Values estimated by a neural network for materials that may not exist (not simulated directly).

crystal, space group, functional, hydrostatic bulk modulus [GPa]
Rb6FeRuC12N6O6, Pm, ML-r²SCAN, 20
CsTbTa4O12, P2_1, ML-r²SCAN, 101
Rh4PdPt5, P4/mmm, ML-r²SCAN, 252
Ni2AgV4, R-3m, ML-r²SCAN, 156
CsKBi2Cl8, Ama2, ML-r2SCAN+rVV10, 17
Ag2PdPtZn4, P-4m2, ML-r²SCAN, 136
Rb35Cu7SiAs14P2, P6_3/mmc, ML-r2SCAN+rVV10, 18
Ba2V2CdSn3P4O24, Pna2_1, ML-r²SCAN, 72
Y6In4Ir6Pd3, Amm2, ML-r²SCAN, 129
Hf2PtSi, Fm-3m, ML-r²SCAN, 167
Ca2AuGe3, Fddd, ML-r²SCAN, 64
SnNb(PSe4)3, R3c, ML-r²SCAN, 21